Estimated by a model fitted to DFT

Q: What does ML-r2SCAN+rVV10 give for Ca(001) on BaSO4(100) (baryte structure) (remark: this method failed a lab check: a work of adhesion's change between two substrates)?
A: The W_sep is 1 J m⁻².

Task: estimate the ML-r2SCAN+rVV10 result for a film of Zn2SnO4(001) [spinel (100)] on ZnTe(110).
Answer: W_sep 0.9 J m⁻²

Task: estimate the ML-r2SCAN+rVV10 result for a film of Tl(10-11) on Cr3Si(110).
Answer: W_sep 2.4 J m⁻²

Q: What does ML-r2SCAN+rVV10 give for a film of HfTe5(010) on Sc5Ge3(0001)?
A: The W_sep is 1.9 J m⁻².

Task: estimate the ML-r2SCAN+rVV10 result for a film of HfGeTe4(010) on InGaN2(100) [wurtzite (11-20)].
Answer: W_sep 0.4 J m⁻²

Q: What does ML-r2SCAN+rVV10 give for a film of Cu(111) on Ta-ended TaB2(0001) (aluminium diboride type) (remark: this method has passed no lab check, and failed one on pairs that react)?
A: The W_sep is 4.4 J m⁻².

Task: estimate the ML-r2SCAN+rVV10 result for P4/ncc Sr3SiO5(110) on Pbcm TlF(100).
Answer: W_sep 0.7 J m⁻²

Task: estimate the ML-r2SCAN+rVV10 result for R-3m Al4C3(0001) on P63/mmc GaSe(0001).
Answer: W_sep 0.3 J m⁻²

Q: What does ML-r2SCAN+rVV10 give for a film of Pt(100) on NdMg2(100)?
A: The W_sep is 4.6 J m⁻².

Task: estimate the ML-r2SCAN+rVV10 result for a film of Pt3Te4(0001) on CuAu(001).
Answer: W_sep 1.7 J m⁻²

Q: What does ML-r2SCAN+rVV10 give for a film of NiSi(001) on Ta(110)?
A: The W_sep is 4.3 J m⁻².

Task: estimate the ML-r2SCAN+rVV10 result for Fm-3m Ca(110) on Pm-3m ThRh3(111).
Answer: W_sep 2.4 J m⁻²

Q: What does ML-r2SCAN+rVV10 give for a film of Sm(0001) on HfW2(111)?
A: The W_sep is 3.8 J m⁻².

Q: What does ML-r2SCAN+rVV10 give for a film of W2B(001) on YMg(110)?
A: The W_sep is 3.4 J m⁻².

Task: estimate the ML-r2SCAN+rVV10 result for I4/mmm NbGa3(112) on R3m GeTe(11-20) (remark: this method failed a lab check: work of separation).
Answer: W_sep 1.1 J m⁻²

Task: estimate the ML-r2SCAN+rVV10 result for a film of ThIr5(10-10) on V2C(111).
Answer: W_sep 5.1 J m⁻²